Machine-learning estimates, not calculations

[ML-predicted HSE06] α-quartz SiO2, Na_Si-C_i complex: pair binding energy at total charge -3 = 1.16 eV
[ML-estimated r2SCAN] zinc-blende ZnSe, -2 state of vacancy-mediated Mo_Zn (V_Zn partner): diffusion barrier = 1.53 eV